AsGeIn in Imm2 was studied in ML-G0W0 with spin-orbit coupling, where its estimated electronic band gap equals 0.4 eV.

Within ML-HSE06, As2Be2Ge3Sb in C2 is found to have an estimated electronic band gap of 0.1 eV.